ML estimates for known or invented materials:

Formula & Space group & Functional & Formation energy [eV atom⁻¹] \\
\hline
Li2Ga2Te3Se & P-3m1 & ML-r²SCAN+rVV10 & -0.75 \\
Co2SbO6 & P-31m & ML-DFT (r2SCAN) & -1.25 \\